Surrogate-model predictions

## Pd(111)/TaN-terminated ε-TaN-type TaN(11−21)
surrogate r2SCAN+rVV10 results
remark: this method has passed no lab check, and failed one on pairs that react
work of separation: 3.8 J/m²

## TaGe2(0001) (P6222)/B(10-11) (R-3m) stack
surrogate r2SCAN+rVV10 results
remark: this method failed a lab check: work of separation
work of separation: 3.5 J/m²